Machine-learning estimates, not calculations

Compound & Method & Remark & Work of separation [J/m²] \\
\hline
P-31c Ti3O(10-10) on I4/mmm In(001) & surrogate r2SCAN+rVV10 & - & 2.5 \\
Mg(0001) on GeO2(0001) (quartz structure) & surrogate r2SCAN+rVV10 & this method failed a lab check: a work of adhesion's change between two substrates & 0.4 \\